Ba3Ca9Zn4S16 [I-4m2] by ML-r2SCAN shifted to the HSE06 gap + spin-orbit coupling -> birefringence at long wavelengths 0.012
AuBiSO2F6 [P2_1/c] by ML-r2SCAN shifted to the HSE06 gap -> birefringence at long wavelengths 0.14
Rb3Bi2US6 [C2/m] by ML-r2SCAN+rVV10 shifted to the HSE06 gap -> birefringence at long wavelengths 0.19
GaC5NH5I3 [P-1] by ML-r2SCAN+rVV10 shifted to the HSE06 gap -> birefringence at long wavelengths 0.15
Ba4SrCa3Te8 [P1] by ML-r2SCAN+rVV10 shifted to the HSE06 gap -> birefringence at long wavelengths 0.004
Na2SrZn(PO4)2 [P2_1/c] by ML-r2SCAN shifted to the HSE06 gap -> birefringence at long wavelengths 0.008
Mn3Ti3Te2O16 [Cm] by ML-r2SCAN+U shifted to the HSE06 gap -> birefringence at long wavelengths 0.19
RbNaCeS3 [P2_1/m] by ML-r2SCAN+rVV10 shifted to the HSE06 gap -> birefringence at long wavelengths 0.24